Machine-learning estimates (not calculations).

When Sr5BP3H10 (I4/mmm) is calculated with ML-r2SCAN, the electron effective mass along c is 0.76 m_0.